Properties predicted by machine learning (not simulated directly)

Sr4ZrO6 (space group #167) was studied in ML-r²SCAN, where its isotopically pure average lattice thermal conductivity at 300 K (r2SCAN, BTE) equals 2.55 W/m-K.
A (001) slab of Na2Cr2USe6 (space group #12) was studied in ML-r²SCAN, where its surface energy σ equals 0.39 J m-2.
Within ML-r²SCAN, BaAg(SO4)2 (space group P-1) (remark: without LO-TO splitting) is found to have a highest-frequency Γ mode without LO–TO splitting of 1191 cm^-1.
AlGaNi8Ge14 (space group Imm2) was studied in ML-DFT-LDA, where its shear elastic modulus equals 45.2 GPa.
Within ML-r²SCAN+rVV10, glassy 45.2B2O3–41.3SiO2–13.5Y2O3 (mol%) (remark: a learned potential made the glass) is found to have an energy of formation from the elements of -2.89 eV per atom.
Co on Ga's site in CdGa4P4S (space group R3m) (in the growth that favours it most) was studied in ML-r²SCAN with HSE06 band edges (remark: further charges may be stable), where its defect formation energy E^f for a mid-gap Fermi level equals 0.95 eV.
ML α-In2Se3 (octahedral indium down) contacted by cobalt disilicide (111) was studied in ML-r²SCAN+rVV10, where its energy per unit area to separate the interface into unrelaxed slabs equals 1.21 J m-2.
Within ML-HSE06 + SOC, the In0.0625Al0.8125Ga0.125As0.9375Sb0.0625/GaAs1−xPx (x = 0.8125) heterojunction, pseudomorphic on GaSb(001) (remark: this method failed a lab check) is found to have a VBO (first layer − the second layer) of -0.26 eV.
Within ML-r²SCAN with HSE06 band edges, a neodymium dopant on a zinc site in ZnAl10O16 (space group #160) (under the most favorable growth conditions for the defect) (remark: further charges may be stable) is found to have a defect formation energy E^f for a mid-gap Fermi level of 1.98 eV.
Within ML-r²SCAN+rVV10, a (100) slab of BaHoLiTe3 (space group #12) (remark: 4f levels left out) is found to have an ionization energy of 4.96 eV.
Within ML-r²SCAN, K21Rb14Cl15O10 (space group #148) (at a temperature of 300 K) is found to have a lattice thermal conductivity κ_pure of isotopically pure material of 0.61 W/m-K.
Within ML-DFT-LDA, Co3AlSi8 (space group #221) is found to have a bulk modulus of 177 GPa.
the Al-terminated Ti2AlN(0001)/rhodium(001) interface was studied in ML-r²SCAN+rVV10 (remark: this method failed a lab check), where its ideal work of separation (W_sep) equals 5.47 J m-2.
Within an ML model of a dielectric-dependent hybrid + SOC, SrZrO3/PbSnO3 on BaSn0.5Ge0.5O3(001) (remark: this method failed a lab check) is found to have a VBO (first layer − the second layer) of -0.95 eV.
Within ML-r²SCAN+rVV10, ML bismuth selenide contacted by zirconium(10-10) is found to have an energy per unit area to separate the interface into unrelaxed slabs of 5.83 J m-2.
SmThGa3Ag2S7 (space group #14) was studied in ML-HSE (remark: 4f levels left out), where its predicted band gap E_g equals 2.13 eV.